Surrogate-model predictions

Q: What does estimated r2SCAN+rVV10 give for BaCu2Se2(001) [Pnma] covered by Pd(111) [Fm-3m] (remark: this method failed a lab check: work of separation)?
A: The work of separation is 2.25 J/m².

Q: What does estimated r2SCAN+rVV10 give for LuPd(110) [Pm-3m] covered by LaPd3(110) [Pm-3m]?
A: The work of separation is 3.39 J/m².

Q: What does estimated r2SCAN+rVV10 give for TiRu(100) [Pm-3m] covered by Cr5B3(112) [I4/mcm]?
A: The work of separation is 4.73 J/m².

Q: What does estimated r2SCAN+rVV10 give for CdTe(100) [F-43m] covered by SrMg2Sb2(10-11) [P-3m1]?
A: The work of separation is 0.56 J/m².